{"compound": "film of LaPt2 (110) on Lu2WO6 (001)", "method": "ML-r2SCAN+rVV10 with HSE06 band edges", "remark": "this method failed a lab check", "electron barrier [eV]": 0.77}
{"compound": "film of HfB2 (11-20) on cubic CdS (110)", "method": "ML-r2SCAN+rVV10 with HSE06 band edges", "remark": "this method failed a lab check", "electron barrier [eV]": 0.03}